Neural-network predictions for materials that may not exist (not simulated directly)

W3Ga2VNb18 (Pm-3) by ML-DFT (r2SCAN) → formation energy -0.1 eV per atom
ScLuTe3O9 (Pnnm) by ML-hybrid DFT (HSE06) → formation energy -2.0 eV per atom
Rh18IrZr6Ho3Sr2 (P31m) by ML-DFT (r2SCAN) → formation energy -0.7 eV per atom
Ge4As2Rh15 (Fmm2) by ML-r2SCAN+rVV10 → formation energy -0.3 eV per atom
AgGe2CdInTeS4 (C222_1) by ML-r2SCAN+rVV10 → formation energy -0.4 eV per atom
CrAlBr6 (C2) by ML-r2SCAN+U+rVV10 → formation energy -1.1 eV per atom
CuMgSrSb2 (P3m1) by ML-DFT (r2SCAN) → formation energy -0.6 eV per atom
Pd3Rh2 (R-3m) by ML-DFT (r2SCAN) → formation energy 0.1 eV per atom
Al3PdY3Ge2 (P-62m) by ML-DFT (r2SCAN) → formation energy -0.9 eV per atom
GaBiTeO6 (P-31c) by ML-r2SCAN+rVV10 → formation energy -1.5 eV per atom
SnAg3Au4 (P-3m1) by ML-DFT (r2SCAN) → formation energy 0.0 eV per atom
Rh3Co2Ba2B4 (Fmmm) by ML-DFT (r2SCAN) → formation energy -0.4 eV per atom